Estimated by a model fitted to DFT

crystal; theory; remark; ideal work of separation (W_sep) [J/m²]
I4/m Zr5Te4(110) on P-4m2 InGaSb2(100) [zincblende (110)]; ML-estimated r2SCAN+rVV10; this method failed a lab check: work of separation; 0.7